Within ML-r2SCAN with HSE06 band edges, the Ge<sub>P</sub> defect in SrTe<sub>2</sub>P<sub>2</sub> (P4<sub>2</sub>mc, no. 105) (remark: further charges may be stable) is found to have a transition level above valence band (+1/0) of 0.24 eV.
Within ML-DD-RSH-CAM, the O<sub>La</sub> defect in La<sub>2</sub>Po<sub>3</sub> (R-3c, no. 167) (remark: further charges may be stable) is found to have a transition level above valence band (+1/0) of 0.33 eV.
The Br<sub>S</sub> defect in WS<sub>2</sub> (tungsten(IV) sulfide) (R3m, no. 160) was studied in ML-r2SCAN+rVV10 with HSE06 band edges (remark: further charges may be stable), where its transition level above valence band (+1/0) equals 1.24 eV.
Within ML-HSE06 hybrid DFT, Se on P's site in Cu4SnP10 (R3m) (remark: further charges may be stable) is found to have a transition level above valence band (+1/0) of 1.01 eV.
The O<sub>i</sub> defect in Be<sub>2</sub>P<sub>2</sub>O<sub>7</sub> (beryllium diphosphate) (C2/m, no. 12) was studied in ML-HSE06 hybrid DFT (remark: further charges may be stable), where its transition level above valence band (+1/0) equals 1.28 eV.
Within ML-r2SCAN with HSE06 band edges, the Ga<sub>Hg</sub> defect in AgHg<sub>2</sub>GaSe<sub>4</sub> (Pm, no. 6) (remark: further charges may be stable) is found to have a transition level above valence band (+1/0) of 0.25 eV.
Within ML-r2SCAN with HSE06 band edges, the Pd<sub>i</sub> defect in Y<sub>2</sub>SnPd<sub>2</sub>O<sub>7</sub> (P-4m2, no. 115) (remark: further charges may be stable) is found to have a transition level above valence band (+1/0) of 1.49 eV.
Within ML-r2SCAN with HSE06 band edges, interstitial Sn in Sr2PtSnO6 (P21/c) (remark: further charges may be stable) is found to have a transition level above valence band (+1/0) of 1.93 eV.
Within ML-DD-RSH-CAM, Nb vacancy in LaCa2NbN4 (Pmn21) (remark: further charges may be stable) is found to have a transition level above valence band (+1/0) of 2.44 eV.
Within ML-DD-RSH-CAM, the V<sub>Po</sub> defect in Mg<sub>6</sub>Po<sub>5</sub>S (C2/m, no. 12) (remark: further charges may be stable) is found to have a transition level above valence band (+1/0) of 1.07 eV.
Within ML-DD-RSH-CAM, the Sn<sub>In</sub> defect in In<sub>2</sub>Se<sub>2</sub>S (I4<sub>1</sub>md, no. 109) (remark: further charges may be stable) is found to have a transition level above valence band (+1/0) of 2.23 eV.
Within ML-r2SCAN with HSE06 band edges, the Fe<sub>Mg</sub> defect in MgMoO<sub>4</sub> (magnesium molybdate) (C2/m, no. 12) (remark: further charges may be stable) is found to have a transition level above valence band (+1/0) of 3.01 eV.
Within ML-r2SCAN with HSE06 band edges, the Vac<sub>Y</sub> defect in Y<sub>2</sub>CoVN<sub>4</sub> (P-1, no. 2) (remark: further charges may be stable) is found to have a transition level above valence band (+1/0) of 0.48 eV.
Within ML-HSE06 hybrid DFT, the Ge<sub>Ga</sub> defect in Bi<sub>3</sub>Ga<sub>5</sub>O<sub>12</sub> (Ia-3d, no. 230) (remark: further charges may be stable) is found to have a transition level above valence band (+1/0) of 3.81 eV.
Within ML-DD-RSH-CAM, the V<sub>Zr</sub> defect in ZrGeO<sub>4</sub> (zirconium orthogermanate) (P-42<sub>1</sub>m, no. 113) (remark: further charges may be stable) is found to have a transition level above valence band (+1/0) of 1.80 eV.
Within ML-DD-RSH-CAM, the V<sub>Al</sub> defect in Ga<sub>3</sub>AlTeSe<sub>3</sub> (Cm, no. 8) (remark: further charges may be stable) is found to have a transition level above valence band (+1/0) of 0.29 eV.
A molybdenum atom occupying a tantalum lattice site in BaTaF7 (P2_1/m) was studied in ML-DD-RSH-CAM (remark: further charges may be stable), where its transition level above valence band (+1/0) equals 5.15 eV.
Within ML-DD-RSH-CAM, S on As's site in SrMgAsF (P4/nmm) (remark: further charges may be stable) is found to have a transition level above valence band (+1/0) of 2.67 eV.
Within ML-DD-RSH-CAM, the Sb<sub>Sn</sub> defect in Ag<sub>2</sub>SnGeS<sub>4</sub> (Pmn2<sub>1</sub>, no. 31) (remark: further charges may be stable) is found to have a transition level above valence band (+1/0) of 1.65 eV.
The Cs<sub>i</sub> defect in CsSnBi (I-4, no. 82) was studied in ML-HSE06 hybrid DFT (remark: further charges may be stable), where its transition level above valence band (+1/0) equals 1.07 eV.
The O<sub>Se</sub> defect in Dy<sub>2</sub>OSe<sub>2</sub> (P2<sub>1</sub>/c, no. 14) was studied in ML-r2SCAN with HSE06 band edges (remark: further charges may be stable; 4f levels left out), where its transition level above valence band (+1/0) equals 0.10 eV.
Within ML-r2SCAN with HSE06 band edges, the Rh<sub>Sr</sub> defect in SrRhAtO<sub>6</sub> (P312, no. 149) (remark: further charges may be stable) is found to have a transition level above valence band (+1/0) of 0.80 eV.
Ni on W's site in TiWN4H2 (Pm) was studied in ML-HSE06 hybrid DFT (remark: further charges may be stable), where its transition level above valence band (+1/0) equals 0.50 eV.
Within ML-DD-RSH-CAM, the Zr<sub>i</sub> defect in CaZrN<sub>2</sub> (P4/nmm, no. 129) (remark: further charges may be stable) is found to have a transition level above valence band (+1/0) of 2.39 eV.